Estimates for ideal, clean interfaces

Compound & Theory & Remark & Work of separation [J/m2] \\
\hline
tetragonal MoO$_2$(100)/chalcopyrite AgAlTe$_2$(110) interface & estimated r2SCAN+rVV10 & this method failed a lab check: work of separation & 0.42 \\
Pnma PtSi(011) on I4/mmm Y2BiO2(101) & estimated r2SCAN+rVV10 & - & 1.7 \\
cubic SrF$_2$(111)/trigonal CaMg$_2$Bi$_2$(0001) interface & estimated r2SCAN+rVV10 & - & 0.62 \\
cubic ZnGa$_2$O$_4$(100)/cubic SnF$_3$(100) interface & estimated r2SCAN+rVV10 & - & 1.47 \\
C11b TaNi$_2$(112)/hexagonal La(0001) interface & estimated r2SCAN+rVV10 & - & 3.52 \\
Pa-3 MgTe2(110) on Fm-3m YN(100) & estimated r2SCAN+rVV10 & - & 0.91 \\
tetragonal Zr$_2$Si(001)/B1 MgO(100) interface & estimated r2SCAN+rVV10 & this method failed a lab check: work of separation & 1.54 \\
orthorhombic Ir$_3$Si$_4$(100)/tetragonal TiAl$_3$(001) interface & estimated r2SCAN+rVV10 & - & 3.56 \\
CuPd(110)/C49-type TiSi$_2$(001) interface & estimated r2SCAN+rVV10 & this method has passed no lab check, and failed one on pairs that react & 3.7 \\
Hf(0001)/Ti-terminated Ti$_2$GaC(0001) interface & estimated r2SCAN+rVV10 & this method has passed no lab check, and failed one on pairs that react & 4.2 \\
cubic VN(100)/hexagonal TaB$_2$(10$\bar{1}$2) interface & estimated r2SCAN+rVV10 & - & 2.87 \\
P-3m1 Ta2C(01-11) on I-42d AgAlTe2(103) & estimated r2SCAN+rVV10 & this method failed a lab check: work of separation & 1.84 \\